Task: estimate the ML-r²SCAN result for La2ZrNO in P-3m1, #164.
Answer: phonon-limited resistivity at 300 K 60 μΩ cm